# Output of a DFT surrogate for possibly hypothetical materials (not simulated directly)

Calculations on FrO6PuSb in Imma, No. 74 with ML-r2SCAN+U yield a predicted band gap of 1.10 eV.
With ML-r2SCAN+rVV10 with HSE06 band edges, we obtain for Bi(0001) on ZrO2(100) (polar orthorhombic hafnia structure) an electron barrier of 1.59 eV.
Calculations on a germanium self-interstitial in As2CdGe in I-42d, No. 122 with ML-r2SCAN with HSE06 band edges (remark: further charges may be stable) yield a transition level above valence band (+1/0) of 0.47 eV.
With ML-r2SCAN+rVV10 with HSE06 band edges, we obtain for germanium-site antimony in BaCu2GeSe4 in P3121, No. 152 (remark: further charges may be stable) a transition level above valence band (0/-1) of 1.18 eV.
Calculations on the (010) facet of C3TaTi2 in Pnma, No. 62 with ML-DFT (r2SCAN) yield a surface energy of 1.69 J/m2.
Calculations on TlInS2(10-10) on monoclinic Ga2O3(100) with ML-r2SCAN+rVV10 with HSE06 band edges yield a valence offset (film less substrate) of 2.45 eV.
With ML-DFT (r2SCAN), we obtain for CuFeIr2 in P4/mmm, No. 123 a plasma frequency of 5.01 eV.
With ML-DFT (r2SCAN), we obtain for a neutral barium vacancy defect in Ba3Ir in Pnma, No. 62 (Ba-rich) a formation energy of 1.43 eV.